Estimated by a model fitted to DFT

{"formula": "magnesium orthogermanate (110) (Fd3̄m) on a PZT 50/50 (100) (I4mm) [perovskite (110)] substrate", "xc": "ML-predicted r2SCAN+rVV10", "work of separation [J/m²]": 3.2}
{"formula": "Pnma TiSi(001) on Pm-3m TbHg(110)", "xc": "ML-predicted r2SCAN+rVV10", "work of separation [J/m²]": 2.3}
{"formula": "germanium dioxide (101̄1) (P3₁21) on a hafnium germanate (001) (I4₁/a) substrate", "xc": "ML-predicted r2SCAN+rVV10", "work of separation [J/m²]": 1.8}
{"formula": "P63/mmc Er(0001) on Fd-3m YPt2(111)", "xc": "ML-predicted r2SCAN+rVV10", "work of separation [J/m²]": 3.9}